Crystal & Symmetry & Method & Electronic part of the relative permittivity (εel) \\
\hline
BeZnCu₃SbSe₅ & C2/c & ML-r2SCAN meta-GGA & 11 \\
Rb₂SrV₄O₁₂ & P4/nbm & ML-HSE06 hybrid DFT & 3.0 \\
Cs₂PBr₅ & I4mm & ML-HSE06 hybrid DFT & 3.3 \\
Sc₂Al₂InGa₂F₂₁ & P321 & ML-HSE06 hybrid DFT & 2.0 \\
Ba₂BiNbO₆ & C2/m & ML-HSE06 hybrid DFT & 5.1 \\
PbHfCl₆ & C2 & ML-HSE06 hybrid DFT & 3.4 \\
Sr3CuTa2O9 & C2/m & ML-HSE06 hybrid DFT & 4.1 \\
Cs₂Sc(HAsO₃)₂F & P-3m1 & ML-r2SCAN meta-GGA & 2.8 \\
CaBeTe₂ & R-3m & ML-r²SCAN and r²SCAN+rVV10 & 6.4 \\
C14H24O2 & P21 & ML-r2SCAN meta-GGA & 2.4 \\
C7H19IN2 & P21 & ML-HSE06 hybrid DFT & 2.6 \\
ordered CuInTe₁.₅S₀.₅ & C2 & ML-r2SCAN meta-GGA & 12 \\